{"compound": "In₀.₁₂₅Ga₀.₈₇₅As₀.₁₂₅P₀.₈₇₅/GaAs heterojunction, strained to InP (001)", "method": "ML-HSE06+SOC", "remark": "this method failed a lab check", "conduction band offset of GaAs with respect to In₀.₁₂₅Ga₀.₈₇₅As₀.₁₂₅P₀.₈₇₅ [eV]": -0.2}
{"compound": "InGaAs (In content 56.25%)/Al₀.₅₆₂₅Ga₀.₄₃₇₅As₀.₂₅Sb₀.₇₅ heterojunction, strained to In₀.₆₂₅Al₀.₃₇₅As (001)", "method": "ML-HSE06+SOC", "remark": "this method failed a lab check", "conduction band offset of Al₀.₅₆₂₅Ga₀.₄₃₇₅As₀.₂₅Sb₀.₇₅ with respect to In₀.₅₆₂₅Ga₀.₄₃₇₅As [eV]": 1.1}
{"compound": "InGaP (In content 31.25%)/HgCdS (Hg content 56.25%) heterojunction, strained to In₀.₂₅Al₀.₇₅As (001)", "method": "ML-HSE06+SOC", "remark": "this method failed a lab check", "conduction band offset of Hg₀.₅₆₂₅Cd₀.₄₃₇₅S with respect to In₀.₃₁₂₅Ga₀.₆₈₇₅P [eV]": -1.2}
{"compound": "AlGaAs (Al content 62.5%)/GaAsP (P content 37.5%) heterojunction, strained to GaAs (110)", "method": "ML-HSE06+SOC", "remark": "this method failed a lab check", "conduction band offset of GaAs₀.₆₂₅P₀.₃₇₅ with respect to Al₀.₆₂₅Ga₀.₃₇₅As [eV]": -0.2}
{"compound": "AlSb/AlGaSb (Al content 37.5%) heterojunction, strained to InP (001)", "method": "ML-HSE06+SOC", "remark": "this method failed a lab check", "conduction band offset of Al₀.₃₇₅Ga₀.₆₂₅Sb with respect to AlSb [eV]": 0.1}
{"compound": "InGaP (In content 68.75%)/GaAs heterojunction, strained to InP (001)", "method": "ML-HSE06+SOC", "remark": "this method failed a lab check", "conduction band offset of GaAs with respect to In₀.₆₈₇₅Ga₀.₃₁₂₅P [eV]": -0.2}
{"compound": "In₀.₂₅Ga₀.₇₅As₀.₁₂₅Sb₀.₈₇₅/InAs heterojunction, strained to GaSb (001)", "method": "ML-HSE06+SOC", "remark": "this method failed a lab check", "conduction band offset of InAs with respect to In₀.₂₅Ga₀.₇₅As₀.₁₂₅Sb₀.₈₇₅ [eV]": -0.7}
{"compound": "In₀.₀₆₂₅Al₀.₂₅Ga₀.₆₈₇₅N/GaN heterojunction, strained to Al₀.₁₈₇₅Ga₀.₈₁₂₅N (0001)", "method": "ML-HSE06+SOC", "remark": "this method failed a lab check", "conduction band offset of GaN with respect to In₀.₀₆₂₅Al₀.₂₅Ga₀.₆₈₇₅N [eV]": -0.1}
{"compound": "ZnTe/In₀.₆₂₅Ga₀.₃₇₅As₀.₄₃₇₅Sb₀.₅₆₂₅ heterojunction, strained to GaSb (001)", "method": "ML-HSE06+SOC", "remark": "this method failed a lab check", "conduction band offset of In₀.₆₂₅Ga₀.₃₇₅As₀.₄₃₇₅Sb₀.₅₆₂₅ with respect to ZnTe [eV]": -1.2}
{"compound": "In₀.₁₈₇₅Al₀.₁₂₅Ga₀.₆₈₇₅As/In₀.₀₆₂₅Al₀.₈₁₂₅Ga₀.₁₂₅As heterojunction, strained to InAs (001)", "method": "ML-HSE06+SOC", "remark": "this method failed a lab check", "conduction band offset of In₀.₀₆₂₅Al₀.₈₁₂₅Ga₀.₁₂₅As with respect to In₀.₁₈₇₅Al₀.₁₂₅Ga₀.₆₈₇₅As [eV]": 0.6}
{"compound": "ZnCdSe (Zn content 37.5%)/GaAsSb (Sb content 87.5%) heterojunction, strained to GaAs₀.₀₆₂₅Sb₀.₉₃₇₅ (001)", "method": "ML-HSE06+SOC", "remark": "this method failed a lab check", "conduction band offset of GaAs₀.₁₂₅Sb₀.₈₇₅ with respect to Zn₀.₃₇₅Cd₀.₆₂₅Se [eV]": 0.4}
{"compound": "In₀.₁₈₇₅Al₀.₃₁₂₅Ga₀.₅As/Al₀.₇₅Ga₀.₂₅As₀.₈₇₅P₀.₁₂₅ heterojunction, strained to In₀.₀₆₂₅Al₀.₉₃₇₅As (001)", "method": "ML-HSE06+SOC", "remark": "this method failed a lab check", "conduction band offset of Al₀.₇₅Ga₀.₂₅As₀.₈₇₅P₀.₁₂₅ with respect to In₀.₁₈₇₅Al₀.₃₁₂₅Ga₀.₅As [eV]": 0.1}
{"compound": "GaAsSb (Sb content 50%)/AlGaAs (Al content 6.25%) heterojunction, strained to Al₀.₅₆₂₅Ga₀.₄₃₇₅P (001)", "method": "ML-HSE06+SOC", "remark": "this method failed a lab check", "conduction band offset of Al₀.₀₆₂₅Ga₀.₉₃₇₅As with respect to GaAs₀.₅Sb₀.₅ [eV]": 0.2}
{"compound": "AlP/GaP0.5Sb0.5 on Ge(001)", "method": "ML-HSE06+SOC", "remark": "this method failed a lab check", "conduction band offset of GaP₀.₅Sb₀.₅ with respect to AlP [eV]": 0.7}
{"compound": "Al₀.₆₂₅Ga₀.₃₇₅As₀.₅P₀.₃₇₅Sb₀.₁₂₅/GeSn (Sn content 12.5%) heterojunction, strained to Si₀.₉₃₇₅Sn₀.₀₆₂₅ (110)", "method": "ML-HSE06+SOC", "remark": "this method failed a lab check", "conduction band offset of Ge₀.₈₇₅Sn₀.₁₂₅ with respect to Al₀.₆₂₅Ga₀.₃₇₅As₀.₅P₀.₃₇₅Sb₀.₁₂₅ [eV]": -0.2}
{"compound": "GaAs0.0625Sb0.9375/In0.625Al0.375As0.875Sb0.125 on InAs(001)", "method": "ML-HSE06+SOC", "remark": "this method failed a lab check", "conduction band offset of In₀.₆₂₅Al₀.₃₇₅As₀.₈₇₅Sb₀.₁₂₅ with respect to GaAs₀.₀₆₂₅Sb₀.₉₃₇₅ [eV]": -0.4}
{"compound": "InGaAs (In content 56.25%)/GaAsSb (Sb content 50%) heterojunction, strained to InP (001)", "method": "ML-HSE06+SOC", "remark": "this method failed a lab check", "conduction band offset of GaAs₀.₅Sb₀.₅ with respect to In₀.₅₆₂₅Ga₀.₄₃₇₅As [eV]": 0.5}
{"compound": "Si0.78125Ge0.21875/Si0.875Sn0.125 on Si(110)", "method": "ML-HSE06+SOC", "remark": "this method failed a lab check", "conduction band offset of Si₀.₈₇₅Sn₀.₁₂₅ with respect to Si₀.₇₈₁₂₅Ge₀.₂₁₈₇₅ [eV]": -0.3}
{"compound": "GaPSb (Sb content 25%)/GaAs heterojunction, strained to InP (001)", "method": "ML-HSE06+SOC", "remark": "this method failed a lab check", "conduction band offset of GaAs with respect to GaP₀.₇₅Sb₀.₂₅ [eV]": -0.3}
{"compound": "InAlN (In content 18.75%)/InGaN (In content 37.5%) heterojunction, strained to AlN (0001)", "method": "ML-HSE06+SOC", "remark": "this method failed a lab check", "conduction band offset of In₀.₃₇₅Ga₀.₆₂₅N with respect to In₀.₁₈₇₅Al₀.₈₁₂₅N [eV]": -1.2}
{"compound": "InAsP (P content 75%)/GaSb heterojunction, strained to InP (001)", "method": "ML-HSE06+SOC", "remark": "this method failed a lab check", "conduction band offset of GaSb with respect to InAs₀.₂₅P₀.₇₅ [eV]": 0.7}
{"compound": "AlAsP (P content 12.5%)/ZnMgSe (Zn content 75%) heterojunction, strained to AlP (110)", "method": "ML-HSE06+SOC", "remark": "this method failed a lab check", "conduction band offset of Zn₀.₇₅Mg₀.₂₅Se with respect to AlAs₀.₈₇₅P₀.₁₂₅ [eV]": 0.2}
{"compound": "ZnCdSe (Zn content 68.75%)/Zn₀.₅₆₂₅Cd₀.₁₈₇₅Mg₀.₂₅Se heterojunction, strained to InP (001)", "method": "ML-HSE06+SOC", "remark": "this method failed a lab check", "conduction band offset of Zn₀.₅₆₂₅Cd₀.₁₈₇₅Mg₀.₂₅Se with respect to Zn₀.₆₈₇₅Cd₀.₃₁₂₅Se [eV]": 0.2}
{"compound": "SiGe (Ge content 81.25%)/SiGe (Ge content 93.75%) heterojunction, strained to Si₀.₂₅Ge₀.₇₅ (001)", "method": "ML-HSE06+SOC", "remark": "this method failed a lab check", "conduction band offset of Si₀.₀₆₂₅Ge₀.₉₃₇₅ with respect to Si₀.₁₈₇₅Ge₀.₈₁₂₅ [eV]": 0.0}
{"compound": "Al0.8125Ga0.1875As/GaP0.375Sb0.625 on GaP0.1875Sb0.8125(001)", "method": "ML-HSE06+SOC", "remark": "this method failed a lab check", "conduction band offset of GaP₀.₃₇₅Sb₀.₆₂₅ with respect to Al₀.₈₁₂₅Ga₀.₁₈₇₅As [eV]": 0.0}
{"compound": "In₀.₉₃₇₅Ga₀.₀₆₂₅As₀.₆₈₇₅P₀.₃₁₂₅/AlGaSb (Al content 18.75%) heterojunction, strained to In₀.₇₇Ga₀.₂₃P (110)", "method": "ML-HSE06+SOC", "remark": "this method failed a lab check", "conduction band offset of Al₀.₁₈₇₅Ga₀.₈₁₂₅Sb with respect to In₀.₉₃₇₅Ga₀.₀₆₂₅As₀.₆₈₇₅P₀.₃₁₂₅ [eV]": 0.5}
{"compound": "HgCdSe (Hg content 43.75%)/In₀.₃₁₂₅Al₀.₆₈₇₅As₀.₂₅P₀.₇₅ heterojunction, strained to Al₀.₃₁₂₅Ga₀.₆₈₇₅Sb (110)", "method": "ML-HSE06+SOC", "remark": "this method failed a lab check", "conduction band offset of In₀.₃₁₂₅Al₀.₆₈₇₅As₀.₂₅P₀.₇₅ with respect to Hg₀.₄₃₇₅Cd₀.₅₆₂₅Se [eV]": 0.8}
{"compound": "ZnMgTe (Zn content 43.75%)/In₀.₆₈₇₅Ga₀.₃₁₂₅As₀.₈₁₂₅Sb₀.₁₈₇₅ heterojunction, strained to GaSb (001)", "method": "ML-HSE06+SOC", "remark": "this method failed a lab check", "conduction band offset of In₀.₆₈₇₅Ga₀.₃₁₂₅As₀.₈₁₂₅Sb₀.₁₈₇₅ with respect to Zn₀.₄₃₇₅Mg₀.₅₆₂₅Te [eV]": -1.6}
{"compound": "InAlP (In content 18.75%)/In₀.₁₂₅Al₀.₁₈₇₅Ga₀.₆₈₇₅As heterojunction, strained to InP (001)", "method": "ML-HSE06+SOC", "remark": "this method failed a lab check", "conduction band offset of In₀.₁₂₅Al₀.₁₈₇₅Ga₀.₆₈₇₅As with respect to In₀.₁₈₇₅Al₀.₈₁₂₅P [eV]": -0.1}
{"compound": "HgCdS (Hg content 37.5%)/InGaAs (In content 31.25%) heterojunction, strained to In₀.₈₇₅Al₀.₁₂₅As (001)", "method": "ML-HSE06+SOC", "remark": "this method failed a lab check", "conduction band offset of In₀.₃₁₂₅Ga₀.₆₈₇₅As with respect to Hg₀.₃₇₅Cd₀.₆₂₅S [eV]": 0.2}
{"compound": "GaAsP (P content 50%)/HgCdSe (Hg content 43.75%) heterojunction, strained to InP (110)", "method": "ML-HSE06+SOC", "remark": "this method failed a lab check", "conduction band offset of Hg₀.₄₃₇₅Cd₀.₅₆₂₅Se with respect to GaAs₀.₅P₀.₅ [eV]": -0.6}
{"compound": "GaAsP (P content 6.25%)/AlAs heterojunction, strained to AlAs (110)", "method": "ML-HSE06+SOC", "remark": "this method failed a lab check", "conduction band offset of AlAs with respect to GaAs₀.₉₃₇₅P₀.₀₆₂₅ [eV]": 0.1}